Surrogate-model predictions

zinc-blende GaAs, Na_i defect adjacent to a single Si atom replacing Ga
functional: ML-HSE06
remark: shallow levels aren't counted
ε(+2/0) measured down from the conduction band edge: 0.14 eV

fluorite CeO2, Ga substituting for Ce directly beside substitutional Ge on the Ce site
functional: ML-estimated HSE06
remark: shallow levels aren't counted
depth of the +2/+1 level below the CBM: 2.97 eV

zinc-blende ZnS (space group F-43m), vacant S site and an interstitial F atom on neighbouring sites
functional: ML-HSE06
remark: shallow levels aren't counted
distance of the +1/-1 level below the conduction band: 1.31 eV

diamond, P on C's site next to interstitial O
functional: ML-predicted HSE06
remark: shallow levels aren't counted
depth of the +1/-1 level below the CBM: 2.73 eV

α-quartz SiO2, nearest-neighbor pair of Sr substituting for Si and B in place of one Si atom
functional: ML-predicted HSE06
remark: shallow levels aren't counted
transition level below conduction band (+1/0): 6.61 eV

rhombohedral LaAlO3, complex of a Mn_La substitution and tantalum on the lanthanum site
functional: ML-estimated HSE06
remark: shallow levels aren't counted
transition level below conduction band (+1/0): 1.31 eV

beta-Ga2O3, Cl_i defect paired with a single Zr atom replacing Ga at nearest-neighbour distance
functional: ML-HSE06
remark: shallow levels aren't counted
charge transition level (+1/0) below the conduction band minimum: 1.21 eV

fluorite CaF2, complex of substitutional Mg on the Ca sublattice and Ti at a Ca site
functional: surrogate HSE06
remark: shallow levels aren't counted
ε(-1/-2) measured down from the conduction band edge: 0.12 eV

tetragonal SrTiO3 (space group I4/mcm), sodium at a titanium site beside a Cu_Ti substitution
functional: ML-estimated HSE06
remark: shallow levels aren't counted
CBM-referenced depth of ε(0/-1): 2.96 eV

beta-Si3N4, Sb_Si-Li_i complex
functional: surrogate HSE06
remark: shallow levels aren't counted
charge transition level (0/-2) below the conduction band minimum: 1.28 eV

polar orthorhombic HfO2, nearest-neighbour configuration of a single Hf vacancy and an interstitial Cu atom
functional: ML-predicted HSE06
remark: shallow levels aren't counted
distance of the -1/-2 level below the conduction band: 4.36 eV

bixbyite In2O3, complex of nitrogen replacing an oxygen atom and a Cr_i interstitial
functional: ML-estimated HSE06
remark: shallow levels aren't counted
+2/+1 transition level relative to the CBM (downward): 0.82 eV

wurtzite ZnO, Cu at a Zn site beside Ag in place of one Zn atom
functional: ML-estimated HSE06
remark: shallow levels aren't counted
E_C − ε(0/-1): 1.32 eV

zircon, ZrSiO4, Ta atom occupying a Zr site paired with a Cl interstitial
functional: estimated HSE06
remark: shallow levels aren't counted
E_C − ε(-1/-2): 0.47 eV

cubic ZnTe, Cd_Zn-Mn_Zn complex
functional: ML-estimated HSE06
remark: shallow levels aren't counted
transition level below conduction band (0/-1): 0.8 eV

silicon, Au_Si-Sn_Si complex
functional: estimated HSE06
remark: shallow levels aren't counted
energy of the 0/-1 transition below the conduction band bottom: 0.47 eV